Machine-learning estimates, not calculations

| crystal | theory | work of separation [J m-2] |
|---|---|---|
| NdGa$_{2}$ (10$\bar{1}$1) on top of LaCu$_{2}$ (10$\bar{1}$1) | surrogate r2SCAN+rVV10 | 2.31 |
| PbCl$_{2}$ (100) on top of ScPdSb (110) | surrogate r2SCAN+rVV10 | 1.01 |